Within ML-r2SCAN+rVV10 with HSE06 band edges, monolayer BiOBr on Bi(01-12) (remark: this method failed a lab check) is found to have a Schottky barrier to the conduction band of -0.34 eV.

monolayer SnS on ZrTe2 was studied in ML-r2SCAN+rVV10 with HSE06 band edges (remark: this method failed a lab check), where its Schottky barrier to the conduction band equals 1.76 eV.

Within ML-r2SCAN+rVV10 with HSE06 band edges, a Pt(100) contact to ML ZrS₃ (remark: this method failed a lab check) is found to have a Schottky barrier to the conduction band of 0.35 eV.

a Bi(0001) contact to ML GaS was studied in ML-r2SCAN+rVV10 with HSE06 band edges (remark: this method failed a lab check), where its Schottky barrier to the conduction band equals 0.48 eV.

Within ML-r2SCAN+rVV10 with HSE06 band edges, a NbN(100) contact to ML SnSe₂ (remark: this method failed a lab check) is found to have a Schottky barrier to the conduction band of 0.02 eV.

a Mo(100) contact to ML α-In₂Se₃ (octahedral In down) was studied in ML-r2SCAN+rVV10 with HSE06 band edges (remark: this method failed a lab check), where its Schottky barrier to the conduction band equals 0.05 eV.

an Ir(111) contact to ML SnS was studied in ML-r2SCAN+rVV10 with HSE06 band edges (remark: this method failed a lab check), where its Schottky barrier to the conduction band equals 0.96 eV.

a TaC(100) contact to ML GaS was studied in ML-r2SCAN+rVV10 with HSE06 band edges (remark: this method failed a lab check), where its Schottky barrier to the conduction band equals 0.30 eV.